{"compound": "Dy6TmS8 (dysprosium thulium sulfide)", "space_group": "Fm-3m, No. 225", "method": "ML-r²SCAN+rVV10", "remark": "4f levels left out", "predicted bandgap energy [eV]": 0.00}